Predictions of a model fitted to DFT for known or invented materials (not simulated directly)

* SrSnO3/SrSn0.75Ti0.25O3 on La0.5Y0.5ScO3(001): an ML model of a dielectric-dependent hybrid + SOC (remark: this method failed a lab check) CBM of the second layer relative to the first layer 1.0 eV